Estimates, from a fitted model

Columns: ML-estimated modulus of compression [GPa]; ML-estimated atomic volume Ω [Å³]; ML-estimated melting point [kelvin]; ML-estimated highest phonon frequency [cm^-1]
scandium oxide ScO is 173 11.30 2720 450
Mo5Si0.95Ge0.05B2 is 278 12.47 2500 580
RuOCl is 43.8 16.20 1019 650
cobalt zirconium sulfide CoZrS3 (#148) is 61 18.69 1454 360
rubidium gold oxide Rb3AuO2 is 27.5 25.4 923 520
niobium germanide Nb3Ge2 is 185 16.61 2373 320
La2TaAsS8 is 48.6 23.7 1406 450
Cr5SbS5 (#12) is 68 17.07 1445 370